Surrogate-model predictions

estimated r²SCAN+rVV10 gives the Ba3In2O6 (001)/LiI (100) interface a work of separation of 0.86 J/m².